Properties predicted by machine learning for real and hypothetical materials

amorphous In48Cu23Sb21Zr8 oxide / ML-r2SCAN with HSE06's shift (remark: a learned potential made the glass; this method failed a lab check) / refractive index at 633 nm 2.098
ZnO-B<sub>2</sub>O<sub>3</sub>-SiO<sub>2</sub>-GeO<sub>2</sub> glass (18.3 mol% B<sub>2</sub>O<sub>3</sub>, 17.8 mol% SiO<sub>2</sub> and 16.6 mol% GeO<sub>2</sub>, balance ZnO) / ML-r2SCAN with HSE06's shift (remark: a learned potential made the glass; this method failed a lab check) / refractive index at 633 nm 1.689
WO<sub>3</sub>-La<sub>2</sub>O<sub>3</sub>-Bi<sub>2</sub>O<sub>3</sub> glass (30.4 mol% La<sub>2</sub>O<sub>3</sub> and 4.7 mol% Bi<sub>2</sub>O<sub>3</sub>, balance WO<sub>3</sub>) / ML-r2SCAN with HSE06's shift (remark: a learned potential made the glass; this method failed a lab check) / refractive index at 633 nm 1.995
SiO<sub>2</sub>-Al<sub>2</sub>O<sub>3</sub>-GeO<sub>2</sub>-SrO glass (13.5 mol% GeO<sub>2</sub>, 12.4 mol% Al<sub>2</sub>O<sub>3</sub> and 5.6 mol% SrO, balance SiO<sub>2</sub>) / ML-r2SCAN with HSE06's shift (remark: a learned potential made the glass; this method failed a lab check) / refractive index at 633 nm 1.525
amorphous Hf56Nb20Pb17Te7 oxide / ML-r2SCAN with HSE06's shift (remark: a learned potential made the glass; this method failed a lab check) / refractive index at 633 nm 2.146
ZnO-GeO<sub>2</sub>-Al<sub>2</sub>O<sub>3</sub>-WO<sub>3</sub> glass (20.2 mol% GeO<sub>2</sub>, 11.7 mol% WO<sub>3</sub> and 6.4 mol% Al<sub>2</sub>O<sub>3</sub>, balance ZnO) / ML-r2SCAN with HSE06's shift (remark: a learned potential made the glass; this method failed a lab check) / refractive index at 633 nm 1.903
amorphous Si89P11 oxynitride with 50% N / ML-r2SCAN with HSE06's shift (remark: a learned potential made the glass; this method failed a lab check) / refractive index at 633 nm 1.768
Nb<sub>2</sub>O<sub>5</sub>-ZrO<sub>2</sub> glass (46.2 mol% ZrO<sub>2</sub>, balance Nb<sub>2</sub>O<sub>5</sub>) / ML-r2SCAN with HSE06's shift (remark: a learned potential made the glass; this method failed a lab check) / refractive index at 633 nm 2.173
SiO<sub>2</sub>-MgO-CaO glass (32 mol% MgO and 2 mol% CaO, balance SiO<sub>2</sub>) / ML-r2SCAN with HSE06's shift (remark: a learned potential made the glass; this method failed a lab check) / refractive index at 633 nm 1.544
ZrO<sub>2</sub>/SrO-doped SiO<sub>2</sub> glass (18 mol% ZrO<sub>2</sub> and 4 mol% SrO) / ML-r2SCAN with HSE06's shift (remark: a learned potential made the glass; this method failed a lab check) / refractive index at 633 nm 1.582
amorphous Ta82Ti18 oxide / ML-r2SCAN with HSE06's shift (remark: a learned potential made the glass; this method failed a lab check) / refractive index at 633 nm 2.153
TiO<sub>2</sub>-SiO<sub>2</sub> glass (31 mol% SiO<sub>2</sub>, balance TiO<sub>2</sub>) / ML-r2SCAN with HSE06's shift (remark: a learned potential made the glass; this method failed a lab check) / refractive index at 633 nm 2.052
Al<sub>2</sub>O<sub>3</sub>-Lu<sub>2</sub>O<sub>3</sub>-SiO<sub>2</sub> glass (21.1 mol% Lu<sub>2</sub>O<sub>3</sub> and 16.5 mol% SiO<sub>2</sub>, balance Al<sub>2</sub>O<sub>3</sub>) / ML-r2SCAN with HSE06's shift (remark: a learned potential made the glass; this method failed a lab check) / refractive index at 633 nm 1.725
Ta<sub>2</sub>O<sub>5</sub>-Bi<sub>2</sub>O<sub>3</sub> glass (40 mol% Bi<sub>2</sub>O<sub>3</sub>, balance Ta<sub>2</sub>O<sub>5</sub>) / ML-r2SCAN with HSE06's shift (remark: a learned potential made the glass; this method failed a lab check) / refractive index at 633 nm 2.240
amorphous Sb94K6 oxide / ML-r2SCAN with HSE06's shift (remark: a learned potential made the glass; this method failed a lab check) / refractive index at 633 nm 2.010
Ca<sub>0.5</sub>Hf<sub>0.42</sub>Bi<sub>0.08</sub>O<sub>0.61</sub>N<sub>0.57</sub> glass / ML-r2SCAN with HSE06's shift (remark: a learned potential made the glass; this method failed a lab check) / refractive index at 633 nm 2.266